## Ga15Si5Ge4 (Pmm2)
ML-r²SCAN results
plasma frequency: 3.69 eV

## La8YNi6As4Ir6 (R3m, no. 160)
ML-r²SCAN results
plasma frequency: 1.86 eV